* Ag$_4$InAl$_2$ (R$\bar{3}$m): ML-r²SCAN plasma frequency 7.32 eV
* a-C-H-In (36 at.% H and 26 at.% In, balance C, ρ = 2.034 g/cm³): ML-r²SCAN+rVV10 (remark: a learned potential made the glass) energy of formation ΔE$_f$ 0.14 eV per atom
* MoTi$_2$P(221) surface (P4/mmm): ML-PBEsol E$_{surf}$ 2.30 J m⁻²
* a-Si$_{22.4}$Al$_{11}$Ca$_{7.3}$O$_{40.9}$N$_{18.4}$: ML-r²SCAN+rVV10 (remark: a learned potential made the glass) mass density 2.83 g/cm³
* TmTi$_{30}$C$_{31}$(4$\bar{3}$$\bar{1}$1) surface (R$\bar{3}$): an ML model of the study of adsorption in HSE06+D4 (starting from r²SCAN's structures) H adsorption energy (HSE06+D4) -1.37 eV
* Pd$_2$S$_5$ (C2): ML-HSE06 estimated band gap 1.19 eV
* Rb2Na10Sr2AsP5 (P-6m2): ML-r²SCAN+rVV10 hole mass 1.21 m_0
* BeZr deposited on a-SiO$_2$: ML-r²SCAN (remark: a learned potential made the glass; this method failed a lab check) effective workfunction Φ$_{eff}$ 3.63 eV
* ZnO(0001)/Mo$_2$B interface: ML-r²SCAN with HSE06 band edges (remark: this method failed a lab check) Schottky barrier to the conduction band -0.48 eV
* Ra$_2$BiIrO$_6$ (Fm$\bar{3}$m): ML-r²SCAN ΔH$_f$ -1.84 eV per atom
* Sr4MgGa2Te8 (R-3m), (01-12) surface, from the bulk band edges: ML-HSE06 ionisation energy 4.92 eV
* VN(100)/ML HfS$_2$: ML-r²SCAN+rVV10 unrelaxed W$_{sep}$ 0.75 J m⁻²
* KNbO3/SrZr0.5Hf0.5O3 on LaAl0.25Sc0.75O3(001): an ML model of a dielectric-dependent hybrid+SOC (remark: this method failed a lab check) valence band offset of KNbO$_3$ with respect to SrZr$_{0.5}$Hf$_{0.5}$O$_3$ 0.52 eV
* amorphous Nb0.7Al0.3O2.2 on monolayer WSe2: ML-r²SCAN with hybrid band edges (remark: a learned potential made the glass; this method failed a lab check) conduction band offset (barrier for electrons) -0.18 eV
* a-(Sn$_{0.88}$Ge$_{0.12}$)O$_2$: ML-r²SCAN+rVV10 (remark: a learned potential made the glass) mass density 6.32 g/cm³
* trigonal Sm$_2$O$_2$S(0001) deposited on rhombohedral MoS$_2$(0001): ML-r²SCAN+rVV10 (remark: this method failed a lab check) work of separation 0.39 J m⁻²
* In0.9375Ga0.0625As/In0.1875Al0.8125As0.4375Sb0.5625 on GaSb(110): ML-HSE06+SOC (remark: this method failed a lab check) valence band offset of In$_{0.9375}$Ga$_{0.0625}$As with respect to In$_{0.1875}$Al$_{0.8125}$As$_{0.4375}$Sb$_{0.5625}$ -0.09 eV
* Al$_7$P$_5$Se$_3$ (Pmc2$_1$): ML-r²SCAN+rVV10 bulk modulus 68 GPa
* Au(111) on top of MgWO$_4$($\bar{1}$11) (wolframite type): ML-r²SCAN+rVV10 with HSE06 band edges Schottky barrier to the conduction band 1.20 eV
* LiInGeSe$_4$ (I$\bar{4}$), V$_{\mathrm{Se}}$ (q = 0), selenium chemical potential at its upper limit: ML-HSE06 formation energy E$_f$ 1.98 eV
* tetragonal ZnF$_2$(100)/rhombohedral RbTbSe$_2$(0001) interface: ML-r²SCAN+rVV10 with HSE06 band edges (remark: 4f levels left out) valence band offset of ZnF$_2$ with respect to RbTbSe$_2$ -5.61 eV
* CuPd(110) on top of KBr(001) (rock salt type): ML-r²SCAN+rVV10 (remark: this method failed a lab check) work of separation 0.58 J m⁻²
* fcc Au(111)/monoclinic LuNbO$_4$(22$\bar{1}$) stack, fit 3: ML-r²SCAN+rVV10 with HSE06 band edges (remark: this method failed a lab check) Schottky barrier to the conduction band 1.92 eV
* SrAmMnSbO6 (Pc): ML-r²SCAN+U electron band mass 9.8 m_0